Estimated by a model fitted to DFT

{"formula": "alpha-GaN", "case": "interstitial Cu as a nearest neighbour of one Al atom in place of a host Ga atom", "xc": "ML-predicted HSE06", "energy lowering upon pairing, Al_Ga(0) + Cu_i(+2) → Al_Ga–Cu_i(+2) [eV]": 0.02}
{"formula": "silicon", "case": "Cl on Si's site next to interstitial Cu", "xc": "estimated HSE06", "binding energy of the complex formed via Cl_Si(0) + Cu_i(0) → Cl_Si–Cu_i(0) [eV]": 1.44}